Machine-learning estimates, not calculations

CaF2 (Fm-3m), interstitial K and the H interstitial on neighbouring sites
functional: ML-predicted HSE06
remark: shallow levels aren't counted
charge transition level (+2/0) below the conduction band minimum: 3.96 eV

wurtzite AlN (P63mc), As on the N sublattice as a nearest neighbour of Y occupying one Al site
functional: ML-predicted HSE06
remark: shallow levels aren't counted
+2/+1 transition level relative to the CBM (downward): 4.58 eV

C (Fd-3m), N on C's site next to interstitial Cr
functional: ML-predicted HSE06
remark: shallow levels aren't counted
+1/0 thermodynamic level below the CBM: 1.71 eV

zinc-blende ZnSe (F-43m), complex of indium on the zinc site and substitutional oxygen on the selenium sublattice
functional: estimated HSE06
remark: shallow levels aren't counted
CBM-referenced depth of ε(+1/-1): 0.04 eV